Values estimated by a neural network

Crystal	Functional	Remark	Electron barrier height [eV]
F-terminated diamond (110)/V3Pd interface	ML-r2SCAN with HSE06 band edges	this method failed a lab check	0.71
GaP (001)/Sn4As3 interface	ML-r2SCAN with HSE06 band edges	this method failed a lab check	1.20
4H-SiC (0001)/HfGe interface	ML-r2SCAN with HSE06 band edges	this method failed a lab check	1.11
InP (110)/MoPt2Si3 interface	ML-r2SCAN with HSE06 band edges	this method failed a lab check	0.37